Approximate values: calculated results with some random noise added.

In the case of the H_i–H_i complex in rhombohedral perovskite lanthanum aluminium oxide, the complex binding energy for neutral defects (energy released on pairing) from approximate HSE06 is about 3.84 eV.
This section concerns La on Zr's site next to N on O's site in monoclinic ZrO2 (P21/c), whose complex binding energy for neutral defects (energy released on pairing) in approximate HSE06 is 2.34 eV.
Estimated complex binding energy for neutral defects (energy released on pairing) for Al on Ge's site next to In on Ge's site in diamond-cubic Ge (Fd-3m) (approximate HSE06): about -0.2 eV.
The short answer is that the approximate HSE06 complex binding energy for neutral defects (energy released on pairing) for Li on Zn's site next to a vacancy of In in InGaZnO4 (P2/m, an ordered alloy) (remark: Li_Zn–v_In(0) can rearrange into a lower defect; the host may rearrange around Li_Zn–v_In(0); Li_Zn–v_In can rearrange into a lower defect; the host may rearrange around v_In(0)) is about 0.88 eV.
Property: complex binding energy for neutral defects (energy released on pairing); system: the Al_Hf–C_O complex in ordered Hf0.5Zr0.5O2 (Pc, chemically ordered alloy); approximate HSE06 value: about 3.08 eV.
